These calculated values have been blurred a little, so none is exact

TaC in Fm-3m, vacancy-mediated O diffusion, rock-salt, on C's site, paired with a vacancy of C
functional: approximate r2SCAN
energy barrier for diffusion (excluding formation) (in all three dimensions): 3.48 eV

4H-SiC, B on the C sublattice next to Be at a site normally held by Si
functional: approximate HSE06
remark: B_C–Be_Si can rearrange into a lower defect
pair binding energy at total charge -1: 1.7 eV

bulk 2H-MoS2, S vacancy
functional: approximate HSE06
depth of the 0/-1 level below the CBM: 0.98 eV

InP in F-43m, C interstitial in charge state +2, zinc-blende
functional: approximate r2SCAN
migration barrier (in all three dimensions): 0.63 eV

diamond cubic Si, Bi-on-Si substitution paired with the In-on-Si substitution at nearest-neighbour distance
functional: approximate HSE06
binding energy (positive if they attract) (Bi_Si(+1) + In_Si(-1) → Bi_Si–In_Si(0)): 0.32 eV

InGaZnO4 in P2/m, complex of an empty In lattice site and Ga occupying one Zn site at nearest-neighbour separation, an ordered alloy
functional: approximate HSE06
remark: Ga_Zn–v_In(+2) can rearrange into a lower defect; the host may rearrange around Ga_Zn–v_In(+2); a lower state of Ga_Zn–v_In(+2) may be missing; Ga_Zn–v_In can rearrange into a lower defect; the host may rearrange around v_In(0)
fixed-charge binding energy (q = +2): 0.28 eV

wurtzite GaN, substitutional Si on the Ga sublattice next to a Zn atom occupying a Ga site
functional: approximate HSE06
charge-neutral pair binding energy: 3.34 eV

polar orthorhombic HfO2, complex of substitutional N on the O site and N occupying one O site at nearest-neighbour separation
functional: approximate HSE06
binding energy of the pair in charge state -2: -0.03 eV